Calculated results with some random noise added

Crystal; Symmetry; System; Theory; Remark; Result
GaAs; -; Be_{Ga}-Si_{As}; approximate HSE06; -; E_b (neutral pair from neutral constituents, positive means attraction) 0.07 eV
ordered Hf₀.₅Zr₀.₅O₂; Pc; Ga_{Hf}-Mg_{Hf}, ordered arrangement of the alloy atoms; approximate HSE06; "the host may rearrange around Ga_Hf–Mg_Hf(+2); the host may rearrange around Ga_Hf(+1); the host may rearrange around Mg_Hf(+1); a lower state of Mg_Hf(+1) may be missing"; E_b (Ga_{Hf}⁺ + Mg_{Hf}⁺ -> (Ga_{Hf}-Mg_{Hf})²⁺, positive means attraction) 0.76 eV